# Machine-learning estimates for materials that may not exist (not first-principles results)

Formula, Space group, Theory, Remark, Maximum spin moment within an atomic sphere [Bohr magnetons]
RbBa2Cu2F11, I4/mmm, ML-r2SCAN+U, -, 1.15
Fe2PdSi, Fm-3m, ML-r2SCAN meta-GGA, -, 2.84
Cs4CeUIn2Br12, P21212, ML-r2SCAN+U, -, 2.52
Sr2TaVO6, I4/m, ML-r2SCAN+U, -, 1.45
ordered Cs0.25Rb0.75CoCl3, P3m1, ML-r2SCAN+U+rVV10, -, 2.70
NiMo3S4, P-1, ML-r2SCAN meta-GGA, -, 0.90
Cr3Sr, Pm-3n, ML-r2SCAN meta-GGA, -, 3.10
MgCr7In3Ru21, Pm-3m, ML-r2SCAN meta-GGA, -, 2.35
Na2ZnCoF6, P2_1/c, ML-r2SCAN+U, -, 2.64
U3CrIn4B13, Cmcm, ML-r2SCAN meta-GGA, -, 1.86
Sm9Sc2Fe7CoGe23, P-3m1, ML-r2SCAN meta-GGA, 4f moments left out, 2.14
Sc3Cr8Al, P4/nbm, ML-r2SCAN meta-GGA, -, 2.84
FCo2BC, R-3m, ML-r2SCAN meta-GGA, -, 1.02
Cr7Ga2GeB, Cm, ML-r2SCAN meta-GGA, -, 2.64
Hf4TiMn2InCo2O2, C2, ML-r2SCAN meta-GGA, -, 3.18
Y2NiSe6, Pbam, ML-r2SCAN meta-GGA, -, 0.94
Ra2GeMoO6, Fm-3m, ML-r2SCAN+U, -, 1.20
NiZn9W2, P4/mmm, ML-r2SCAN meta-GGA, -, 0.52
Cr4MnAg, C2/m, ML-r2SCAN meta-GGA, -, 3.63
Tl2Y2UTe6, C2/m, ML-r2SCAN+rVV10, -, 2.26
AlVMoS6, Pban, ML-r2SCAN+U, -, 1.33
HfNi15, P4/mmm, ML-r2SCAN meta-GGA, -, 0.88
Rb2IrO3, C2/m, ML-r2SCAN meta-GGA, -, 0.62
Zn2NiSn6Te3O24, P1, ML-r2SCAN+U, -, 1.78
Te4H6MnO6, P21/c, ML-r2SCAN+U+rVV10, -, 4.31
Ce2NiRu, P2_1/c, ML-r2SCAN meta-GGA, -, 0.56
TiTa4Cr5, P4/mmm, ML-r2SCAN meta-GGA, -, 1.40
CoVO4, Pnma, ML-r2SCAN+U, -, 2.16
VMo3O11F, P1, ML-r2SCAN+U, -, 0.86
Te3Ni4Ga4, I-43m, ML-r2SCAN meta-GGA, -, 0.35
Zr2CoPdCu2In2, P-4m2, ML-r2SCAN meta-GGA, -, 1.65
TaMnS2, C2/m, ML-r2SCAN meta-GGA, -, 3.55